# Estimates from a network trained on simulations for materials that may not exist

[ML-r2SCAN] lithium titanium manganese telluride LiTi2MnTe5 [R3]: degree of spin polarization of the current = 88 %
[ML-r2SCAN+rVV10] chromium selenide Cr2Se [P-3m1]: first-moment Debye temperature = 312 K
[ML-r2SCAN+rVV10 shifted to the HSE06 gap] sodium strontium bismuth telluride NaSr2BiTe [P4/nmm]: threshold energy for direct absorption of 10 per micrometer = 2.20 eV
[ML-HSE06+SOC] GaAs/SiGe (Ge fraction 0.21875) heterojunction grown on GaAs(001): predicted band gap of the first layer = 1.27 eV